Calculated results with some random noise added

The O interstitial paired with As at a substitutional site in Si (silicon) was studied in approximate DFT-HSE06, where its binding energy (energy cost of separating the pair) for (As_Si-Oᵢ)⁺ from As_Si⁺ + Oᵢ⁰ equals -0.14 eV.
Within approximate DFT-HSE06, Ti substituting for Si paired with N substituting for C in 4H-silicon carbide is found to have a binding energy (energy cost of separating the pair) for (N_C-Ti_Si)⁰ from N_C⁺ + Ti_Si⁻ of 1.44 eV.